Properties predicted by machine learning (not first-principles results):

In2Nb6Hf3Si in Fmm2 by ML-r²SCAN -> B0 147 GPa
(010) GaSF surface in Pmn21, from the bulk band edges by ML-r²SCAN -> ionization potential (IP) 8.12 eV
Th8ZnY7N16 in P-1 by ML-r²SCAN -> B0 168 GPa
Ga20ZnNa2 in I4/mmm by ML-r²SCAN -> predicted band-gap energy 0.00 eV
SrCaGe(100) covered by NbSe2(0001), coincidence cell 3 by ML-r2SCAN+rVV10 (remark: this method failed a lab check) -> work of separation 1.37 J m-2
In2Sr3O5F2 in I4/mmm by ML-r²SCAN -> ΔEf -2.76 eV per atom
Mg/BAs(110) by ML-r²SCAN -> interfacial energy γ 0.08 J m-2
(24-1) CdHf5Li2Sb4 surface in Cm by ML-r²SCAN -> work function 3.88 eV
melt-quenched amorphous Ge0.74Te0.22Si0.04O2 by ML-r²SCAN (remark: a learned potential made the glass) -> DC dielectric constant 8.0
Hg3Rb4F10 in I4/mmm by ML-r²SCAN -> hole eff. mass 1.37 mₑ
Sb2Te3 monolayer/WSi2(110) by ML-r2SCAN+rVV10 -> unrelaxed W_sep 1.38 J m-2
Bi4Cu3La3 in I-43d, bismuth vacancy (V_Bi) by ML-DD-RSH-CAM (remark: further charges may be stable) -> trap level Et − Ev (+1/0) 0.36 eV